Estimates, from a fitted model

Columns: ML-estimated highest phonon frequency [cm-1]; ML-estimated polycrystalline shear modulus [GPa]; ML-estimated modulus of compression [GPa]; ML-estimated thermal conductivity λ [W/(m K)]; ML-estimated formation enthalpy [eV/atom]
NiB2F8 is 1160 22.5 25.5 3.18 -2.77
La0.85Pr0.15NbO4 is 813 45.6 118 2.22 -3.40
Zn0.99Mg0.01SiAs2 is 409 44.4 75 11.9 -0.25
CoH5N2O5S2 is 2986 17.5 31.0 1.86 -0.83
SnNi7 is 279 74 181 52 -0.13
Ca2CoO3F is 687 52 113 3.17 -2.79
cubic Rb2KY0.99V0.01Cl6 [Fm-3m, #225] is 286 8.8 17.4 0.99 -2.42
Sr2CaWS6 is 456 23.8 52 1.15 -1.64